Estimated by a model fitted to DFT

- fluorite-type PtIn2(111) on top of orthorhombic Ag3Sn(100): ML-predicted r²SCAN+rVV10 work of separation per unit area 1.43 J/m^2
- rhombohedral Tl2O(0001) on top of monoclinic ZnSiO3(100): ML-predicted r²SCAN+rVV10 work of separation per unit area 0.79 J/m^2
- cubic LaPt2(111) on top of tetragonal CoPt(001): ML-predicted r²SCAN+rVV10 work of separation per unit area 3.56 J/m^2
- kagome CoSn(10-10) on top of bcc Mo(100): ML-predicted r²SCAN+rVV10 work of separation per unit area 4.02 J/m^2
- Fm-3m Mg2Ge(110) on P213 FeSi(110): ML-predicted r²SCAN+rVV10 work of separation per unit area 2.48 J/m^2
- trigonal CaZn2As2(0001) on top of monoclinic V2O5(001): ML-predicted r²SCAN+rVV10 work of separation per unit area 0.6 J/m^2
- I41md NbP(101) on I4/mmm WSi2(110): ML-predicted r²SCAN+rVV10 work of separation per unit area 3.31 J/m^2
- hexagonal MnSb(10-10) on top of monoclinic ScAl3N4(010) [wurtzite (11-20)]: ML-predicted r²SCAN+rVV10 (remark: this method failed a lab check: work of separation) work of separation per unit area 1.06 J/m^2
- cubic LaSb(100) on top of anti-Ruddlesden-Popper Ca4P2O(110): ML-predicted r²SCAN+rVV10 (remark: this method failed a lab check: work of separation) work of separation per unit area 0.51 J/m^2
- I4/m Nb5Te4(100) on I4/m Ti5Te4(100): ML-predicted r²SCAN+rVV10 work of separation per unit area 1.57 J/m^2
- orthorhombic Pb3O4(110) on top of rhombohedral CuRhO2(10-14): ML-predicted r²SCAN+rVV10 work of separation per unit area 0.47 J/m^2
- pyrite-type PdAs2(111) on top of cubic AuZn(111): ML-predicted r²SCAN+rVV10 work of separation per unit area 2.05 J/m^2
- CuPd(110) on HfN(110) (rock salt structure): ML-predicted r²SCAN+rVV10 (remark: this method has passed no lab check, and failed one on pairs that react) interface separation energy 3.69 J/m^2
- tetragonal MnGa(001) on top of orthorhombic Pd3S(001): ML-predicted r²SCAN+rVV10 work of separation per unit area 3.5 J/m^2
- hexagonal ZrB2(10-11) on top of cubic HfC(100): ML-predicted r²SCAN+rVV10 work of separation per unit area 2.62 J/m^2
- Pm-3n Mo3Si(100) on P3121 GeO2(01-11): ML-predicted r²SCAN+rVV10 (remark: this method failed a lab check: work of separation) work of separation per unit area 2.78 J/m^2